Learned estimates of DFT results

Calculations on CuFe9In2 in P4/mmm with ML-r2SCAN yield an absorption of a small sphere in water (400 to 700 nm) of 18.4 μm²/μm³.

Calculations on PdPt7Rh12Zn in P1 with ML-r2SCAN yield an absorption of a small sphere in water (400 to 700 nm) of 8.25 μm²/μm³.

Calculations on Al9MgSb2 in P63/mmc with ML-r2SCAN yield an absorption of a small sphere in water (400 to 700 nm) of 4.38 μm²/μm³.

With ML-r2SCAN, we obtain for Cu8Lu3Sr in P3m1 an absorption of a small sphere in water (400 to 700 nm) of 22.8 μm²/μm³.

Calculations on InNi4Sn3Y2 in P-4m2 with ML-r2SCAN yield an absorption of a small sphere in water (400 to 700 nm) of 20.9 μm²/μm³.

With ML-r2SCAN, we obtain for Rh7InBi2 in I4/mmm an absorption of a small sphere in water (400 to 700 nm) of 13.9 μm²/μm³.

With ML-r²SCAN+rVV10, we obtain for Co4InSn12 in Im-3 an absorption of a small sphere in water (400 to 700 nm) of 8.77 μm²/μm³.

Calculations on In2Pt3Se2 in R-3m with ML-r2SCAN yield an absorption of a small sphere in water (400 to 700 nm) of 17.1 μm²/μm³.

With ML-r2SCAN, we obtain for AlAu4CaIn2 in R-3m an absorption of a small sphere in water (400 to 700 nm) of 12.3 μm²/μm³.

Calculations on CaAu10In in Pmmm with ML-r2SCAN yield an absorption of a small sphere in water (400 to 700 nm) of 24.0 μm²/μm³.

Calculations on LaMg2Rh4Sc in R-3m with ML-r2SCAN yield an absorption of a small sphere in water (400 to 700 nm) of 17.9 μm²/μm³.

With ML-r2SCAN, we obtain for Co2Ge2MgSc in P-3m1 an absorption of a small sphere in water (400 to 700 nm) of 18.3 μm²/μm³.

With ML-r2SCAN, we obtain for Co3RuTb4 in I4/mmm an absorption of a small sphere in water (400 to 700 nm) of 15.1 μm²/μm³.

Calculations on Cl2RuY2 in I4/mmm with ML-r2SCAN yield an absorption of a small sphere in water (400 to 700 nm) of 17.1 μm²/μm³.

With ML-r²SCAN+rVV10, we obtain for AuBiS2Y4 in P2/m an absorption of a small sphere in water (400 to 700 nm) of 19.6 μm²/μm³.

With ML-r2SCAN, we obtain for As2InS3Y6 in C2/m an absorption of a small sphere in water (400 to 700 nm) of 19.4 μm²/μm³.